Surrogate-model predictions

- InF3(01-12) (R-3c) grown on BiNbO4(010) (Pnna): estimated r²SCAN+rVV10 work of separation 0.32 J/m²